Estimated by a model fitted to DFT

When a N_i interstitial beside In replacing a Hf atom in monoclinic HfO2 is calculated with ML-HSE06 (remark: shallow levels aren't counted), the E(+1/0) − E_VBM is 2.34 eV.